Compound; Space group; Method; ΔE_f [eV atom⁻¹]
SrCuTeO6; No. 149; ML-r2SCAN meta-GGA; -1.4